At the ML-r²SCAN+rVV10 level, Cmcm ZrSi2(001) on Pbcm PbO(100) shows a shortest distance across of 2.84 Å. At the ML-r²SCAN+rVV10 level, ZnAl2Te4 (I-42m) shows a hydrostatic bulk modulus of 38 GPa.